Approximate values from a learned model (not first-principles results).

## AlS bilayer
ML-r2SCAN+rVV10 results
remark: this method failed a lab check
work of separation: 0.225 J/m²

## rock-salt KH(100) deposited on cubic LaAlO3(110)
ML-r2SCAN+rVV10 with HSE06 band edges results
valence offset (film less substrate): 1.72 eV

## ordered CsIn0.5Al0.5F3 (Fm-3m), (111) surface
ML-r²SCAN results
ionization energy: 5.04 eV

## film of largely disordered Ca on amorphous SiO2
ML-r²SCAN results
remark: a learned potential made the glass; this method failed a lab check
effective work function: 2.93 eV

## NpSbOF8 (P2_1/m)
ML-r2SCAN+rVV10 results
shear modulus: 15.3 GPa

## C6H6N4 (P21/c)
ML-r2SCAN+rVV10 results
mean electron mass: 3.5 m_e

## amorphous Y47Hf33Mg20 oxide
ML-r2SCAN+rVV10 results
remark: a learned potential made the glass
formation energy: -3.65 eV/atom

## Sr4Ir9Pb8W2O38 (R-3m)
ML-r²SCAN results
energy of formation: -1.57 eV/atom

## AlCoGe2Te6 (R3)
ML-r2SCAN+rVV10 results
mean electron mass: 0.68 m_e

## Mo(110)/GaPO4(01−12) (berlinite type)
ML-r2SCAN+rVV10 with HSE06 band edges results
electron barrier: 2.47 eV

## Rh(001)/Y2SiO5(001) (X2 oxyorthosilicate type)
ML-r2SCAN+rVV10 with HSE06 band edges results
electron barrier: 3.65 eV

## Ir3SbAl2 (P-3m1), (0001) surface
ML-r²SCAN results
surface energy: 0.34 J/m2

## C2/m ZnV2O6(10-1) on I41/amd SrCu2O2(100)
ML-r2SCAN+rVV10 results
remark: this method failed a lab check
work of separation: 0.99 J/m²

## Pt6Sn6AlLa3 (Immm)
ML-r²SCAN results
energy of formation: -0.93 eV/atom

## A15 tungsten, dilute solid solution of zirconium
ML-r²SCAN results
heat of solution from its element: 0.54 eV

## junction between InP and InAs1−xSbx (x = 0.125) on a (110) InP substrate
ML-HSE06 + spin-orbit coupling results
remark: this method failed a lab check
electron barrier from the first layer into the second: -0.38 eV